| compound | space group | case | theory | remark | ionization potential (IP) [eV] |
|---|---|---|---|---|---|
| (101) LiPrBr₄ surface | No. 88 | from the bulk band edges | ML-HSE | 4f levels left out | 7.91 |
| (011̄) K₂CdTi₂O₈·2H₂O surface | No. 2 | from the bulk band edges | ML-HSE | - | 6.28 |
| La2GeO4F2 | Pnma | (100) surface, from the bulk band edges | ML-r²SCAN | - | 6.63 |
| (132) Sr₅Ta₂O₁₀ surface | No. 36 | from the bulk band edges | ML-HSE | - | 4.95 |
| (101) SrSe₂ surface | No. 58 | from the bulk band edges | ML-HSE | - | 4.99 |
| (100) PbMgGeS₄ surface | No. 82 | from the bulk band edges | ML-HSE | - | 7.13 |
| (112) Al₂In₄Te₃Se₃S₉ surface | No. 79 | from the bulk band edges | ML-HSE | - | 6.30 |
| (101) Ba₃Sc₂O₆ surface | No. 139 | from the bulk band edges | ML-HSE | - | 4.80 |
| (102) CdBeS₂ surface | No. 122 | from the bulk band edges | ML-HSE | - | 6.82 |
| Na2BaMg(PO4)2 | C2/c | (001) surface, from the bulk band edges | ML-r²SCAN | - | 6.04 |
| (201) KPdPaS₃ surface | No. 63 | from the bulk band edges | ML-HSE | - | 5.17 |
| BaCa3O4 | Cmmm | (041) surface, from the bulk band edges | ML-r²SCAN | - | 3.56 |